All values below are estimates from a machine-learned model of what the named method would give, not calculations or measurements. Some random noise has been added.

Estimated dopant segregation energy (best interface site relative to the semiconductor interior, negative if the interface is preferred) for Al at a site normally held by Si at the interface between Sc3Si5 (AlB2 type with ordered vacancies) and SiGe(001) (remark: an idealized interface) (ML-predicted r2SCAN): -0.74 eV.
What does ML-predicted HSE06 give for the neutral complex binding energy of one Se atom in place of a host Ge atom directly beside the F-on-Ge substitution in SiGe, ordered as zinc blende (the real alloy is random)? about 1.6 eV.
With ML-predicted r2SCAN, the segregation energy (minimum dopant energy over interface sites minus its energy within the semiconductor) for Pt at an interstitial site at the interface between amorphous Y0.9Hf0.1O1.55 and SiGe3(001) (remark: an idealized interface; a learned potential made the glass) is -0.3 eV.
The pairwise binding energy obtained with ML-predicted HSE06 for the first-neighbour pair formed by an interstitial Li atom and a single Cu interstitial in rutile SnO2 (remark: all defects neutral) is 0.8 eV.
For the attachment energy (one extra neutral interstitial joining a neutral cluster, positive if bound) for interstitial Mn added to a vacancy decorated with one As on adjacent substitutional sites in germanium, the ML-predicted HSE06 value is 3.9 eV.
If ML-predicted HSE06 is used for one Pd atom in place of a host Zn atom and one As atom in place of a host Zn atom in adjacent positions in the ZnO (P63mc) lattice, the resulting neutral-pair binding energy (positive when the pair is more stable than its separate neutral parts) is about 1.9 eV.
Based on ML-predicted HSE06, the neutral complex binding energy for the nearest-neighbour pair of the B interstitial and an extra Ag atom between lattice sites in silicon is estimated at 1.5 eV.
For the pair binding energy (energy of the isolated neutral defects minus that of the neutral pair) of substitutional Cd on the Zn site and an interstitial Hf atom on neighbouring sites in ZnSe, ML-predicted HSE06 yields 0.87 eV.
Note on Cr occupying one Ge site as a nearest neighbour of the Nb interstitial in germanium: pair dissociation energy (energy needed to split the neutral pair into isolated neutral defects) with ML-predicted HSE06 is 2.6 eV.
Result for the O_i defect at the interface between Ir2Si (Co2Si type) and SiGe(001) (remark: an idealized interface), ML-predicted r2SCAN level, interfacial dopant segregation energy: about -1.0 eV.
The work of separation obtained with ML-predicted r2SCAN for Ta-ended Ta2AlC(0001) (211 MAX structure) coated with Pb(111), with S at a dose of 8.2e14 cm^-2 at the boundary (remark: not checked against measurements) is about 0.2 J/m².
